These calculated values have been blurred a little, so none is exact

formula & space group & case & method & remark & result \\
\hline
Al2O3 & - & Y on the Al site paired with a Al vacancy with charge -3, θ-phase & approximate r2SCAN & - & energy barrier for diffusion (excluding formation) (along [0 1 0]) 3.04 eV \\
monoclinic ZrO2 & - & Al_Zr + V_Zr complex in charge state -5 & approximate r2SCAN & The guest and the vacancy have formal charges of one sign, so they may repel, and be kept together only by the definition & diffusion barrier (along [0 0 1]) 1.94 eV \\
quartz-type GeO2 & - & interstitial Sn with charge +2 & approximate HSE06 & - & long-range migration barrier (along [0 0 1]) 0.19 eV \\
Sc2O3 & - & F on O moving with a neighbouring V_O with charge +3, bixbyite & approximate HSE06 & The guest and the vacancy have formal charges of one sign, so they may repel, and be kept together only by the definition & rate-limiting migration barrier (in all three dimensions) 0.95 eV \\
ZrSiO4 & I41/amd & Cl interstitial, q = -1, zircon-type & approximate HSE06 & In r2SCAN a form with the displaced host atom further from the guest, or the host further rearranged, lies up to 0.5 eV below the lowest compact form & rate-limiting migration barrier (along [0 0 1]) 0.01 eV \\